Neural-network predictions for real and hypothetical materials (not simulated directly):

a solid solution of rhenium in aluminum at a temperature of 500 K was studied in ML-r²SCAN, where its free energy of segregation to grain boundaries equals -0.3 eV. the Nb (110)/1L-HfS₂ contact was studied in ML-r2SCAN+rVV10, where its unrelaxed work of separation equals 2.5 J/m².